Estimates from a network trained on simulations for materials that may not exist

We ran ML-HSE06 + spin-orbit coupling on Zn0.1875Cd0.8125Se/In0.4375Al0.5625As on GaSb(110) (remark: this method failed a lab check) and found that its VBO (first layer − the second layer) is -0.72 eV. We ran ML-r²SCAN on a learned potential's paths on Sn migration by the vacancy mechanism in InSn2Sb (I-42d) (path: the easiest) and found that its activation barrier for hopping is 0.88 eV. We ran ML-r²SCAN on a learned potential's paths on Ge migration by the interstitial mechanism in MoGe2 (I4/mmm) (path: the easiest) and found that its activation barrier for hopping is 0.25 eV. We ran ML-DFT (r2SCAN) on a Mg2Zn10Cu3Ir9(110) slab (I4/mmm, #139) and found that its electron work function is 4.64 eV. When 40.8Al2O3-32.4SrO-26.8SiO2 glass (mol%) is calculated with an ML model of a learned potential, the ρ is 3.15 g/cm³. We ran ML-hybrid DFT (HSE06) on SrRh2O4 (I41, #80) and found that its estimated band gap is 2.79 eV. We ran ML-r²SCAN+rVV10 on (NH4)2Mg(SO4)2·6H2O (P21/c, #14) and found that its electron effective mass m* is 0.54 m₀. We ran ML-hybrid DFT (HSE06) on NbV2Ag9S12 (Pmn21, #31) and found that its estimated band gap is 1.51 eV. When a Cu_i center in CaBi6V4O20 (P-1, #2) is calculated with ML-r²SCAN with HSE06 band edges (remark: further charges may be stable), the donor level (+/0) above E_v is 2.95 eV. When LiSi2Sb3 (Cc, #9) is calculated with ML-r²SCAN+rVV10, the K_0 is 42.3 GPa. When Mo2C (101) (ζ-Fe2N structure) covered by Ga (010) is calculated with ML-r²SCAN+rVV10 (remark: this method failed a lab check), the W_sep is 2.98 J m-2. We ran ML-r²SCAN+rVV10 on Sc2Te3 (Fdd2, #43) and found that its heat of formation is -1.39 eV per atom.